Within ML-DD-RSH-CAM, substitutional Li on the Mn site in Mn2SiO4 (P-3m1, No. 164) (remark: further charges may be stable) is found to have a transition level above valence band (0/-1) of 1.84 eV. An interstitial H atom in CsNdSe2 (P63/mmc, No. 194) was studied in ML-r2SCAN with HSE06 band edges (remark: further charges may be stable; 4f levels left out), where its transition level above valence band (0/-1) equals 1.64 eV. Pm on Y's site in SrY2Si3O10 (P-1) was studied in ML-HSE06 (remark: further charges may be stable; 4f levels left out), where its transition level above valence band (0/-1) equals 6.30 eV. Substitutional Co on the Ga site in Ga2O3 (C2/m, No. 12) was studied in ML-HSE06 (remark: further charges may be stable), where its transition level above valence band (0/-1) equals 2.58 eV. Substitutional B on the N site in InAl7N8 (Cm, No. 8) was studied in ML-r2SCAN with HSE06 band edges (remark: further charges may be stable), where its transition level above valence band (0/-1) equals 2.79 eV. Interstitial F in AgBiZnF6 (P-31c) was studied in ML-HSE06 (remark: further charges may be stable), where its transition level above valence band (0/-1) equals 0.86 eV. Substitutional Mg on the In site in Sr3In2P4 (Pnnm, No. 58) was studied in ML-HSE06 (remark: further charges may be stable), where its transition level above valence band (0/-1) equals 0.02 eV. Substitutional Tc on the O site in Ag6Mo10O33 (P-1, No. 2) was studied in ML-r2SCAN with HSE06 band edges (remark: further charges may be stable), where its transition level above valence band (0/-1) equals 1.98 eV. Ge on B's site in Al2Sn(BO3)2F2 (I41/amd) was studied in ML-r2SCAN with HSE06 band edges (remark: further charges may be stable), where its transition level above valence band (0/-1) equals 2.68 eV. Within ML-r2SCAN+rVV10 with HSE06 band edges, La on Cr's site in Mg2Cr2S5 (Cmc21) (remark: further charges may be stable) is found to have a transition level above valence band (0/-1) of 1.99 eV. Within ML-r2SCAN+rVV10 with HSE06 band edges, Ca on La's site in LaMg3Bi3 (R-3) (remark: further charges may be stable) is found to have a transition level above valence band (0/-1) of 0.00 eV. Within ML-DD-RSH-CAM, Ag on Mg's site in MgSc2O4 (Fd-3m) (remark: further charges may be stable) is found to have a transition level above valence band (0/-1) of 3.32 eV. Substitutional Mn on the Sc site in Sc2Te3 (Fddd, No. 70) was studied in ML-r2SCAN+rVV10 with HSE06 band edges (remark: further charges may be stable), where its transition level above valence band (0/-1) equals 0.14 eV. Within ML-HSE06, interstitial H in As2S3 (P-1) (remark: further charges may be stable) is found to have a transition level above valence band (0/-1) of 1.59 eV. Substitutional Zr on the Si site in Mg2Si2AsP3 (C2, No. 5) was studied in ML-r2SCAN with HSE06 band edges (remark: further charges may be stable), where its transition level above valence band (0/-1) equals 2.07 eV. Within ML-DD-RSH-CAM, a missing P atom in HfP2Se6 (Fdd2, No. 43) (remark: further charges may be stable) is found to have a transition level above valence band (0/-1) of 1.58 eV.